Surrogate-model predictions

I4/mmm Pt2Si(101) on Pnma BaBr2(100); ML-predicted r²SCAN+rVV10 (remark: this method failed a lab check: work of separation); work of separation W_sep: 0.53 J/m^2
film of ZrSiSe(001) on LaMg(100); ML-predicted r²SCAN+rVV10; work of separation W_sep: 1.61 J/m^2
film of TlI(010) on BeSe(110); ML-predicted r²SCAN+rVV10; work of separation W_sep: 0.28 J/m^2
In(101) on Ta2O5(110) (B-type pentoxide structure); ML-predicted r²SCAN+rVV10 (remark: this method failed a lab check: a work of adhesion's change between two substrates); work of separation W_sep: 0.82 J/m^2